Surrogate-model predictions

Calculations on a Ba_Hf substitution paired with interstitial nitrogen in monoclinic HfO2 with ML-predicted HSE06 yield a binding energy (positive if they attract) (Fermi level at the conduction band's bottom) of -0.73 eV.